VSr2Rb3O6 [#12] / ML-r²SCAN / high-frequency dielectric constant ε∞ (r2SCAN) 3.85
V4TlAc3O16 [#1] / ML-r2SCAN+U and HSE06 / electronic part of the relative permittivity (εel) 3.94
Ga2BAsS3 [Cm] / ML-r2SCAN and r2SCAN+rVV10 / electronic part of the relative permittivity (εel) 6.99
K2Ag2TeSe [Cccm] / ML-HSE06 / electronic part of the relative permittivity (εel) 5.46
Ca4Ba3O7 [#71] / ML-HSE06 / electronic part of the relative permittivity (εel) 3.58
AgHgSeI [Pmma] / ML-r2SCAN and r2SCAN+rVV10 / electronic part of the relative permittivity (εel) 6.25
HfLaSbO6 [#163] / ML-HSE06 / electronic part of the relative permittivity (εel) 3.64
Nb2Ni5O10 [#36] / ML-r2SCANh / electronic part of the relative permittivity (εel) 4.70
LuSbO4 [#141] / ML-r²SCAN / electronic part of the relative permittivity (εel) 3.75
MnCoGdSrO6 [#9] / ML-r2SCAN+U and HSE06 / electronic part of the relative permittivity (εel) 6.20
Ca3Sr3Te2S4 [#164] / ML-HSE06 / electronic part of the relative permittivity (εel) 4.82
ScSb3S6 [#11] / ML-r2SCAN and r2SCAN+rVV10 / electronic part of the relative permittivity (εel) 9.7